Estimates for ideal, clean interfaces

Task: estimate the ML-estimated r2SCAN+rVV10 result for P63/mcm Zr5Al3C(0001) on R-3m RbErS2(0001) (remark: this method failed a lab check: work of separation).
Answer: work of separation W_sep 0.9 J/m^2

Task: estimate the ML-estimated r2SCAN+rVV10 result for Fm-3m Rb2S(110) deposited on Pnma YF3(010).
Answer: work of separation W_sep 0.4 J/m^2

Task: estimate the ML-estimated r2SCAN+rVV10 result for Fm-3m Na2O(110) on P63/mmc MoS2(0001).
Answer: work of separation W_sep 0.42 J/m^2

Task: estimate the ML-estimated r2SCAN+rVV10 result for P63/mmc Ti2AlC(0001) deposited on Pm-3m LaB6(111).
Answer: work of separation W_sep 3.78 J/m^2

Task: estimate the ML-estimated r2SCAN+rVV10 result for P213 RhSi(100) on P-6m2 ZrTe(11-20).
Answer: work of separation W_sep 1.93 J/m^2

Q: What does ML-estimated r2SCAN+rVV10 give for Pm-3m LaMg(110) deposited on Pnma GdScO3(001) (remark: this method failed a lab check: work of separation)?
A: The work of separation W_sep is 1.84 J/m^2.

Task: estimate the ML-estimated r2SCAN+rVV10 result for the Ti-terminated CaTiO3(010)–Cu3Au(111) interface (remark: this method failed a lab check: a work of adhesion's change between two substrates).
Answer: work of separation W_sep 0.99 J/m^2

Task: estimate the ML-estimated r2SCAN+rVV10 result for the MgB2(10−11)–Ca(111) interface (remark: this method has passed no lab check, and failed one on pairs that react).
Answer: work of separation W_sep 1.79 J/m^2

Task: estimate the ML-estimated r2SCAN+rVV10 result for Pmmn Cu3Al(100) deposited on P-3m1 Sb2Te(0001).
Answer: work of separation W_sep 1.03 J/m^2

Task: estimate the ML-estimated r2SCAN+rVV10 result for Pm-3m ErMg(100) deposited on P63/mmc Ti(10-10).
Answer: work of separation W_sep 2.83 J/m^2

Task: estimate the ML-estimated r2SCAN+rVV10 result for Pa-3 CuS2(100) deposited on Pbca PdS2(001) (remark: this method failed a lab check: work of separation).
Answer: work of separation W_sep 0.42 J/m^2

Task: estimate the ML-estimated r2SCAN+rVV10 result for Fm-3m SrSe(100) deposited on I-42m Zr3GeO8(001).
Answer: work of separation W_sep 0.57 J/m^2